Compound & Space group & Functional & Intensity reflection coefficient at 650 nm [%] \\
\hline
CaLaPt2As2 & P-3m1 & ML-r²SCAN & 45 \\
MnRhPt2 & P4/mmm & ML-r²SCAN & 67 \\
Pd$_{3}$Pt$_{2}$Al$_{4}$ & C2/m, no. 12 & ML-r²SCAN & 65 \\
ErScZn$_{2}$In & Immm, no. 71 & ML-r²SCAN & 55 \\